Estimated by a model fitted to DFT

[ML-predicted HSE06] low quartz (SiO2), Y on the Si sublattice with substitutional As on the Si site as its nearest neighbour (remark: shallow levels aren't counted): transition level above valence band (0/-2) = 5.35 eV
[ML-HSE06] rhombohedral LaAlO3 (R-3c), Mo-on-La substitution in the first coordination shell of the C_i defect (remark: shallow levels aren't counted): transition level above valence band (-1/-2) = 4.25 eV
[ML-estimated HSE06] wurtzite AlN, complex of S substituting for N and Se at a N site (remark: shallow levels aren't counted): position of the +1/0 level above the VBM = 5.08 eV
[ML-predicted HSE06 hybrid DFT] beta-SiC, vanadium dopant on a Si site paired with a Lu dopant on a Si site (remark: shallow levels aren't counted): (+1/0) CTL above the VBM = 0.24 eV
[surrogate HSE06] c-Si, Cl interstitial as a nearest neighbour of an extra Fe atom between lattice sites (remark: shallow levels aren't counted): +1/0 level relative to the VBM = 0.98 eV
[surrogate HSE06] corundum (Al2O3), Ca_Al-Sn_Al pair (remark: shallow levels aren't counted): position of the 0/-2 level above the VBM = 6.21 eV
[estimated HSE06] β-Ga2O3 (C2/m), Ni interstitial with the H interstitial as its nearest neighbour (remark: shallow levels aren't counted): transition level above valence band (+3/+2) = 2.14 eV